Estimates for ideal, clean interfaces

Task: estimate the ML-r²SCAN+rVV10 result for NbAs2(20-1) covered by In(001).
Answer: work of separation 1.61 J/m²

Task: estimate the ML-r²SCAN+rVV10 result for InGaP2(100) [zincblende (110)] covered by Y2BiO2(001) (remark: this method failed a lab check: work of separation).
Answer: work of separation 1.96 J/m²

Task: estimate the ML-r²SCAN+rVV10 result for YB-terminated YB2(11−21) with a Pt(001) overlayer (remark: this method has passed no lab check, and failed one on pairs that react).
Answer: work of separation 4.65 J/m²

Task: estimate the ML-r²SCAN+rVV10 result for cubic GaN(111)B covered by Ba5Ta4O15(0001).
Answer: work of separation 1.43 J/m²

Q: What does ML-r²SCAN+rVV10 give for Fd-3m SrPd2(111) on Fm-3m Pb(110)?
A: The work of separation is 1.9 J/m².

Q: What does ML-r²SCAN+rVV10 give for Pnma CaSnO3(100) on F-43m ZnSe(110)?
A: The work of separation is 1.23 J/m².

Task: estimate the ML-r²SCAN+rVV10 result for CdP2(010) covered by HfO2(010) (Pbca).
Answer: work of separation 0.71 J/m²

Task: estimate the ML-r²SCAN+rVV10 result for rutile-type TiO2(101) with a Ta(110) overlayer (remark: this method failed a lab check: a work of adhesion's change between two substrates).
Answer: work of separation 2.84 J/m²

Q: What does ML-r²SCAN+rVV10 give for tetragonal ZrO2(100) covered by YPt2(111) (remark: this method failed a lab check: work of separation)?
A: The work of separation is 2.1 J/m².

Q: What does ML-r²SCAN+rVV10 give for Ce(001) on Ta2O5(111) (B-type pentoxide structure) (remark: this method failed a lab check: a work of adhesion's change between two substrates)?
A: The work of separation is 2.17 J/m².

Q: What does ML-r²SCAN+rVV10 give for Cs2HgO2(101) covered by LaCu2(10-10) (remark: this method failed a lab check: work of separation)?
A: The work of separation is 1.78 J/m².

Q: What does ML-r²SCAN+rVV10 give for BaZrO3(100) covered by BaF2(110)?
A: The work of separation is 1.31 J/m².

Task: estimate the ML-r²SCAN+rVV10 result for KCl(100) covered by SrGa4(112) (remark: this method failed a lab check: work of separation).
Answer: work of separation 0.4 J/m²

Q: What does ML-r²SCAN+rVV10 give for P63/mmc BaAgP(10-10) on I41/amd ZrSiO4(110)?
A: The work of separation is 0.37 J/m².

Q: What does ML-r²SCAN+rVV10 give for LaNi2(111) covered by Na(111)?
A: The work of separation is 0.91 J/m².

Q: What does ML-r²SCAN+rVV10 give for TaRuSb(110) covered by KHoS2(10-14)?
A: The work of separation is 1.14 J/m².

Q: What does ML-r²SCAN+rVV10 give for P3121 IrGe4(10-10) on I4/mmm Rb2HgO2(101) (remark: this method failed a lab check: work of separation)?
A: The work of separation is 1.21 J/m².

Task: estimate the ML-r²SCAN+rVV10 result for V2C(110) covered by SrTl(110).
Answer: work of separation 2.34 J/m²

Q: What does ML-r²SCAN+rVV10 give for PbF2(111) with an Al3Sc(111) overlayer (remark: this method failed a lab check: a work of adhesion's change between two substrates)?
A: The work of separation is 1 J/m².

Q: What does ML-r²SCAN+rVV10 give for P63/mmc Be(0001) on Pm-3m CoGa(110)?
A: The work of separation is 3.53 J/m².

Q: What does ML-r²SCAN+rVV10 give for TbMg(100) covered by hexagonal Co(0001)?
A: The work of separation is 3.29 J/m².

Task: estimate the ML-r²SCAN+rVV10 result for RbTmO2(10-11) covered by NiTe2(0001) (remark: this method failed a lab check: work of separation).
Answer: work of separation 0.37 J/m²

Task: estimate the ML-r²SCAN+rVV10 result for FeF2(110) covered by Pt2Ge3(201) (remark: this method failed a lab check: work of separation).
Answer: work of separation 0.97 J/m²

Q: What does ML-r²SCAN+rVV10 give for Im-3m Fe(110) on I4/mmm Y2BiO2(101)?
A: The work of separation is 1.76 J/m².

Task: estimate the ML-r²SCAN+rVV10 result for Hf(0001) on SrF2(110) (fluorite structure) (remark: this method failed a lab check: a work of adhesion's change between two substrates).
Answer: work of separation 0.89 J/m²

Q: What does ML-r²SCAN+rVV10 give for SrMg2N2(10-11) covered by Li(110) (remark: this method failed a lab check: work of separation)?
A: The work of separation is 0.82 J/m².

Q: What does ML-r²SCAN+rVV10 give for CaPdF6(11-20) covered by CsCuO(110)?
A: The work of separation is 1.19 J/m².

Task: estimate the ML-r²SCAN+rVV10 result for YGe(111) covered by V3S(100).
Answer: work of separation 2.59 J/m²

Q: What does ML-r²SCAN+rVV10 give for CaAg(001) covered by Co2MnSn(111)?
A: The work of separation is 2.68 J/m².

Task: estimate the ML-r²SCAN+rVV10 result for Pnma Ru2Si(100) on Cmcm NiB(111).
Answer: work of separation 4.29 J/m²

Q: What does ML-r²SCAN+rVV10 give for Ti5Si4(101) covered by TiSe(10-10)?
A: The work of separation is 2.24 J/m².

Q: What does ML-r²SCAN+rVV10 give for I4/mcm Zr2Si(001) on Pm-3m LuPd(110)?
A: The work of separation is 2.76 J/m².